Calculated results with some random noise added

According to approximate HSE06, Fe on interstitial sites in the +3 charge state in HfZrO4 (Pc) (ordered ferroelectric, unpaired electrons: 1) (remark: If the spin changes on the way, to 3 unpaired electrons, the barrier in r2SCAN in the smaller cell could be as low as 2.37 eV; If the spin changes on the way, to 5 unpaired electrons, the barrier in r2SCAN could be as low as 2.23 eV; If the spin changes on the way, to 5 unpaired electrons, the barrier in HSE06 could be as low as 2.06 eV) has a kinetic barrier to long-range diffusion (along [1 0 0]) of 3.1 eV.
At the approximate HSE06 level, a complex of substitutional Si on the Hf sublattice and Si at a Hf site in HfO2 (Pca21) shows a neutral-state association energy of 1.18 eV.